Crystal, Symmetry, Functional, Cohesive energy E_c including the spin-orbit interaction [eV/atom]
BiMg2VO6 (bismuth magnesium vanadium oxide), R3, ML-r2SCAN meta-GGA, 5.06
CsAg6Cl12 (cesium silver chloride), R-3, ML-r2SCAN+rVV10, 2.64
TlPaCl6 (thallium protactinium chloride), R-3, ML-r2SCAN+rVV10, 3.87
intermetallic AuBi3, Im-3, ML-r2SCAN+rVV10, 2.44
intermetallic MgNiIrZn, I-4m2, ML-r2SCAN meta-GGA, 3.76
Zn9Sn2B4 (zinc tin boride), Im-3, ML-r2SCAN meta-GGA, 2.73
HfMn4Pt15, P4/mmm, ML-r2SCAN meta-GGA, 5.43
Mg3Ni20P6 (magnesium nickel phosphide), Fm-3m, ML-r2SCAN meta-GGA, 4.49
intermetallic MgPt7Ga2Sn2, Cmmm, ML-r2SCAN meta-GGA, 4.63
Ba8MgSi7BSb7Ir16, P3, ML-r2SCAN meta-GGA, 5.20
Th8Te2As6RhAu2, I4/mmm, ML-r2SCAN meta-GGA, 5.52
intermetallic Ca4CoSnRh3, Fmm2, ML-r2SCAN meta-GGA, 3.95
Mg5Sc5Al8Ag2, I-4m2, ML-r2SCAN meta-GGA, 3.42
La2TiSi3Ni3Au, R-3m, ML-r2SCAN meta-GGA, 5.09
Hf8ZnGa2Ni3, Pmm2, ML-r2SCAN meta-GGA, 5.31
Y2Nb4AgSi3 (yttrium niobium silver silicide), P-4m2, ML-r2SCAN meta-GGA, 5.56
Al12Pb, P1, ML-r2SCAN meta-GGA, 3.27
intermetallic MgAg8, I4/mmm, ML-r2SCAN meta-GGA, 2.86
La4SbAsS2, P2/m, ML-r2SCAN+rVV10, 5.61
intermetallic La3Hf4InCo4, Cmme, ML-r2SCAN meta-GGA, 4.93
Sc2O2Te, C2/c, ML-r2SCAN+rVV10, 6.29
Sb5Al3Br12, R-3c, ML-r2SCAN+rVV10, 2.92
ScSb3In4, P4/mmm, ML-r2SCAN meta-GGA, 2.79
intermetallic Ba8Ru2In, C2/m, ML-r2SCAN+rVV10, 3.00
Rb5AuP2 (rubidium gold phosphide), P63/mmc, ML-r2SCAN+rVV10, 2.35
TiPdIn5, P4/mmm, ML-r2SCAN meta-GGA, 3.13
intermetallic AlInPtMg, F-43m, ML-r2SCAN meta-GGA, 3.73
intermetallic YScNi2Al, Imm2, ML-r2SCAN meta-GGA, 4.71
intermetallic LaPt3Cu2, P6/mmm, ML-r2SCAN meta-GGA, 5.25
Sc3Ta2C4, C2/m, ML-r2SCAN meta-GGA, 7.11
Sc2Pd3PtGe4 (scandium palladium platinum germanide), P-4m2, ML-r2SCAN meta-GGA, 4.74
Y3Ir5C2 (yttrium iridium carbide), P4/mbm, ML-r2SCAN meta-GGA, 6.54